{"compound": "Ac1 Ba1 O5 V1", "space_group": "P2₁/c, no. 14", "method": "ML-r²SCAN", "density ρ [g/cm³]": 5.92}
{"compound": "Ag (111) on an Y₂Si₂O₇ (111) substrate", "method": "ML-r2SCAN+rVV10", "remark": "this method failed a lab check", "contact angle θ [°]": 120}
{"compound": "Bi5 La6 Te1", "space_group": "P-62m, no. 189", "method": "ML-r²SCAN", "net spin moment [μ_B/atom]": 0.000}
{"compound": "Ta2NbN4", "space_group": "Pbam", "method": "ML-r²SCAN", "lattice vibrational free energy at 50 K [meV per atom]": 71.6}
{"compound": "Ca₂Sn (001) [Pnma]/LaSF (001) [P4/nmm] interface", "method": "ML-r2SCAN+rVV10", "closest atomic contact across the interface [Å]": 2.73}
{"compound": "Dy₂O₃ (110) [Ia-3]/KHoS₂ (10-11) [R-3m] interface", "method": "ML-r2SCAN+rVV10 with HSE06 band edges", "remark": "4f levels left out", "conduction band offset (Dy₂O₃ relative to KHoS₂) [eV]": 1.24}
{"compound": "Hf1 Ir4 Sc2 Ti1", "space_group": "Immm, no. 71", "method": "ML-r²SCAN", "remark": "probably metallic, and in good metals electrons carry most of the heat", "κ_min [W/m·K]": 0.807}
{"compound": "Br12 Cl2 La2 Mg2 Tl3", "space_group": "P-31c, no. 163", "method": "ML-r2SCAN+rVV10", "estimated SOC-corrected band gap [eV]": 0.14}
{"compound": "B12 Co4 H21 Sc3", "space_group": "P31c, no. 159", "method": "ML-r2SCAN shifted to the HSE06 gap", "n_o(589 nm)": 2.93}
{"compound": "Au2 Ge3 Ir3 Pt1 Rh3", "space_group": "R-3m, no. 166", "method": "ML-r²SCAN", "DOS at E_F with SOC [per eV per atom]": 0.605}
{"compound": "Zr6ZnMg", "space_group": "Pm-3", "method": "ML-r²SCAN", "plasmonic quality factor −ε_1/ε_2 at 633 nm": 0.47}
{"compound": "Bi1 Br8 Co2 K1", "space_group": "R-3, no. 148", "method": "ML-r2SCAN+U+rVV10 shifted to the HSE06 gap", "589 nm absorption coefficient due to k-conserving transitions [per μm]": 0.0}